| Crystal | Method | Remark | n-type SBH [eV] |
|---|---|---|---|
| Mg₃La/GaN(0001) Schottky contact | ML-r²SCAN with HSE06 band edges | this method failed a lab check | 0.52 |